Crystal  Space group  System  Functional  Remark  Result
orthorhombic FrCuO  Cmcm  Cu–Fr antisite pair, charge: 0  ML-DFT-r2SCAN  -  antisite pair formation energy (nearby sites) 2.60 eV
Ir(111) on a W$_{2}$C(101) (ζ-Fe2N structure) substrate  -  -  ML-r²SCAN+rVV10  this method failed a lab check  reversible work per unit area to separate the interface into two free surfaces 4.64 J/m^2
monoclinic Ca$_{2}$Ir$_{2}$Ga$_{3}$Al  Cm  -  ML-DFT-r2SCAN  -  E$_{form}$ -0.70 eV per atom
monoclinic La$_{9}$Cr$_{2}$Ti$_{4}$N$_{18}$  C2/m  -  ML-DFT-r2SCAN  -  E$_{form}$ -1.53 eV per atom
rhombohedral Be$_{4}$BPS$_{4}$  R3m  (0001) surface plane  ML-r²SCAN+rVV10  -  ionization potential (IP) 5.79 eV
cubic Sr$_{6}$Ca$_{4}$As$_{35}$I$_{5}$  P2$_{1}$3  -  ML-r²SCAN+rVV10  -  shear modulus of elasticity 11.6 GPa
Ba$_{4}$Sb$_{2}$O(001) (I4/mmm)/Sr$_{3}$V$_{2}$O$_{8}$(0001) (R$\bar{3}$m)  -  -  ML-r²SCAN+rVV10 with HSE06 band edges  -  hole barrier from Ba$_{4}$Sb$_{2}$O into Sr$_{3}$V$_{2}$O$_{8}$ 4.12 eV
ML SnO supported on Nb(110)  -  -  ML-r²SCAN+rVV10 with HSE06 band edges  this method failed a lab check  φ$_{Bn}$ 1.61 eV
monoclinic Cs$_{4}$FeGa$_{3}$S$_{8}$  C2/c  -  ML-DFT-r2SCAN  -  shear modulus of elasticity 8.2 GPa
CaMgIn  Imm2  -  ML-DFT-r2SCAN  -  estimated electronic band gap 0.00 eV
Sr2HgGeO4  No. 42  -  ML-GW (G0W0 from HSE06)  -  estimated electronic band gap 3.94 eV
NZP-type BaZr$_{4}$(PO$_{4}$)$_{6}$  -  (0001) surface plane, from the bulk band edges  ML-DFT-r2SCAN  -  ionization potential (IP) 8.14 eV
In$_{0.5625}$Al$_{0.1875}$Ga$_{0.25}$As/Al$_{0.4375}$In$_{0.5625}$As, pseudomorphic on GaSb(001)  -  -  ML-HSE06 with spin–orbit coupling  this method failed a lab check  hole barrier from In$_{0.5625}$Al$_{0.1875}$Ga$_{0.25}$As into In$_{0.5625}$Al$_{0.4375}$As 0.13 eV
Ba3Zn2In2  C2/m  -  ML-DFT-r2SCAN  -  estimated electronic band gap 0.00 eV
monoclinic V$_{2}$WO$_{7}$  Cm  W–V antisite pair, charge: 0  ML-DFT-r2SCAN  -  antisite pair formation energy (nearby sites) -0.21 eV
MgTe$_{0.625}$Se$_{0.375}$/CdSe, pseudomorphic on InP(001)  -  -  ML-HSE06 with spin–orbit coupling  this method failed a lab check  electron barrier from MgSe$_{0.375}$Te$_{0.625}$ into CdSe -1.44 eV